Calculated results with some random noise added

polar orthorhombic HfO2, In on the Hf site paired with a Hf vacancy [-5] / approximate r2SCAN (remark: The guest and the vacancy have formal charges of one sign, so they may repel, and be kept together only by the definition; The r2SCAN search in 96 sites also met a path whose top is at only about 2.2 eV) / migration barrier (within the (0 1 0) plane): 2.64 eV